{"formula": "Zr₃GaIr₄La₂", "sg": "P-4m2", "xc": "ML-r2SCAN meta-GGA", "plasma energy [eV]": 3.02}
{"formula": "PdMg₃Sc", "sg": "P2₁/m", "xc": "ML-r2SCAN meta-GGA", "plasma energy [eV]": 3.68}
{"formula": "Zn₃Cu₃PdCo", "sg": "R3m", "xc": "ML-r2SCAN meta-GGA", "plasma energy [eV]": 5.38}
{"formula": "InFe₈Zr₃", "sg": "Cm", "xc": "ML-r2SCAN meta-GGA", "plasma energy [eV]": 2.35}
{"formula": "In₃CdBa", "sg": "Cmcm", "xc": "ML-r2SCAN meta-GGA", "plasma energy [eV]": 4.22}
{"formula": "YMg9Ag3", "sg": "C2/m", "xc": "ML-r2SCAN meta-GGA", "plasma energy [eV]": 4.65}
{"formula": "OAu₂Ga₄", "sg": "Cmcm", "xc": "ML-r2SCAN meta-GGA", "plasma energy [eV]": 4.68}
{"formula": "BiIrHf₄", "sg": "P4/mmm", "xc": "ML-r2SCAN meta-GGA", "plasma energy [eV]": 3.58}